Approximate values from a learned model for real and hypothetical materials (not calculations):

Calculations on CaMgN2O7 (P2_1/c, #14) (at 300 K) with ML-r2SCAN yield a lattice thermal conductivity of a polycrystal with 100 nm grains of 1.59 W m⁻¹ K⁻¹.
Calculations on CrF7MgRa (P2_1/c, #14) (at 300 K) with ML-r²SCAN+U yield a lattice thermal conductivity of a polycrystal with 100 nm grains of 1.47 W m⁻¹ K⁻¹.
With ML-r2SCAN, we obtain for H3OSb (P2_12_12_1, #19) (at 300 K) a lattice thermal conductivity of a polycrystal with 100 nm grains of 1.32 W m⁻¹ K⁻¹.
With ML-r2SCAN, we obtain for BaO7Pb2Ti2 (Imm2, #44) (at 300 K) a lattice thermal conductivity of a polycrystal with 100 nm grains of 2.18 W m⁻¹ K⁻¹.